Learned estimates of DFT results (not calculations):

compound; method; remark; n(633 nm)
non-crystalline HfSiOxNy (Hf:Si = 97:3, O:N = 84:16); ML-r²SCAN with HSE06's shift; "a learned potential made the glass; this method failed a lab check"; 2.21